* KTbS2O8 (P-1, #2): ML-HSE06 (remark: 4f levels left out) estimated lowest direct bandgap 7.83 eV
* Te3SO8 (P-1, #2): ML-GW (G₀W₀@r²SCAN) estimated lowest direct bandgap 5.02 eV
* DyKO2 (I41/amd, #141): ML-r²SCANh (remark: 4f levels left out) estimated lowest direct bandgap 5.41 eV
* Rb2Y2HfPbSe7 (C2/m): ML-r²SCAN+rVV10 estimated lowest direct bandgap 2.18 eV
* Ta3Ra2CsO10 (P4/mmm, #123): ML-r²SCAN estimated lowest direct bandgap 2.68 eV
* V(AsO4)F (Cm): ML-r²SCAN+U estimated lowest direct bandgap 1.38 eV
* V3MgO8 (C2/m, #12): ML-r²SCAN+U+rVV10 estimated lowest direct bandgap 1.23 eV
* La2Th2P2WO15 (I-4): ML-HSE06 estimated lowest direct bandgap 5.06 eV
* GdVS3 (Pc): ML-HSE06 estimated lowest direct bandgap 1.37 eV
* Zn4SiN4 (Cmcm): ML-HSE06 estimated lowest direct bandgap 1.83 eV
* RaTiO3 (Imma): ML-r²SCAN+U estimated lowest direct bandgap 2.45 eV
* CrZn2MgN4 (I-42m, #121): ML-r²SCAN estimated lowest direct bandgap 1.50 eV
* Ca2Na3Si4S10 (P-1, #2): ML-r²SCAN estimated lowest direct bandgap 3.31 eV
* Cr2CeCsO8 (C2/m, #12): ML-HSE06 estimated lowest direct bandgap 1.88 eV
* Cs3AgZn2In2Al2S10 (P1): ML-HSE06 estimated lowest direct bandgap 3.18 eV
* C6H18F4TeP2 (P21/c, #14): ML-HSE06 estimated lowest direct bandgap 4.81 eV